Approximate values from a learned model for possibly hypothetical materials

ML-r2SCAN+rVV10 with HSE06 band edges run on Ru(11-20)/single-layer HfS₂ (remark: this method failed a lab check) finished: n-type Schottky barrier height = 0.6 eV